GaTi5Si2 [I4/mcm, #140] | ML-r²SCAN | square root of the mean-square Fermi velocity: 1.99 ×10⁵ m/s
AuPd3Pt4 [I4/mmm, #139] | ML-r²SCAN | square root of the mean-square Fermi velocity: 3.33 ×10⁵ m/s
In9Au2Sr3 [R-3m, #166] | ML-r²SCAN | square root of the mean-square Fermi velocity: 6.76 ×10⁵ m/s
Ga2CuBa2 [C2/m, #12] | ML-r²SCAN | square root of the mean-square Fermi velocity: 3.25 ×10⁵ m/s
Zn4Sc3Ge2 [P-62m, #189] | ML-r²SCAN | square root of the mean-square Fermi velocity: 3.80 ×10⁵ m/s
InAu9Ag2 [P4/mmm, #123] | ML-r²SCAN | square root of the mean-square Fermi velocity: 11.4 ×10⁵ m/s
Au3VTi4 [P4/mmm, #123] | ML-r²SCAN | square root of the mean-square Fermi velocity: 3.05 ×10⁵ m/s
AlPd2Sc2 [Immm, #71] | ML-r²SCAN | square root of the mean-square Fermi velocity: 4.54 ×10⁵ m/s
Au2Pt11Ba23O36 [P4/mmm, #123] | ML-r²SCAN | square root of the mean-square Fermi velocity: 3.64 ×10⁵ m/s
Al5Ag12Y2 [R-3m, #166] | ML-r²SCAN | square root of the mean-square Fermi velocity: 5.38 ×10⁵ m/s
Zn9Ir2Ca3 [Immm, #71] | ML-r²SCAN | square root of the mean-square Fermi velocity: 5.03 ×10⁵ m/s
Ni4CuGa3 [Im-3m] | ML-r²SCAN | square root of the mean-square Fermi velocity: 5.50 ×10⁵ m/s
InAgTi4 [P4/mmm, #123] | ML-r²SCAN | square root of the mean-square Fermi velocity: 3.40 ×10⁵ m/s
La4TiGeS2N2 [Pmm2] | ML-r2SCAN+rVV10 | square root of the mean-square Fermi velocity: 3.32 ×10⁵ m/s
Ca12As6N [R-3, #148] | ML-r2SCAN+rVV10 | square root of the mean-square Fermi velocity: 2.23 ×10⁵ m/s
NiPd3Se [P2_1, #4] | ML-r²SCAN | square root of the mean-square Fermi velocity: 2.42 ×10⁵ m/s
PtAm3NaO6 [R-3c, #167] | ML-r²SCAN | square root of the mean-square Fermi velocity: 0.93 ×10⁵ m/s
La5Si4 [C2/m, #12] | ML-r²SCAN | square root of the mean-square Fermi velocity: 2.25 ×10⁵ m/s
In5P [P4/mmm] | ML-r²SCAN | square root of the mean-square Fermi velocity: 10.4 ×10⁵ m/s
AlPtPdMn [F-43m, #216] | ML-r²SCAN | square root of the mean-square Fermi velocity: 7.41 ×10⁵ m/s
Pt8PdCu3Y4 [Fmmm, #69] | ML-r²SCAN | square root of the mean-square Fermi velocity: 4.74 ×10⁵ m/s
Ti6ScFe [I4/mmm] | ML-r²SCAN | square root of the mean-square Fermi velocity: 2.15 ×10⁵ m/s
Pa2O2Te [I4/mmm, #139] | ML-r²SCAN | square root of the mean-square Fermi velocity: 1.80 ×10⁵ m/s
SrLa2Pd2 [P4/mbm] | ML-r²SCAN | square root of the mean-square Fermi velocity: 3.05 ×10⁵ m/s